# Predictions of a model fitted to DFT for materials that may not exist

Calculations on CaNpVO6 (calcium neptunium vanadium oxide) in P312 with ML-DFT (r2SCAN) yield a spacing of the two lowest conduction bands in the spin channel of the CBM of 0.1 eV.

With ML-DFT (r2SCAN), we obtain for Sr2HfSc3Sb4 in P-4m2 an imaginary dielectric function ε_2 (interband only) at 1 eV of 13.

With ML-DFT (r2SCAN), we obtain for Ac5GaTe4 in I4/m a light transmittance τ_v of a 10 nm layer of 59 %.

With ML-PBEsol+U, we obtain for Cu2ScSbO6 in R3 a maximum piezoelectric coupling k² for the thickness mode of 1.2 %.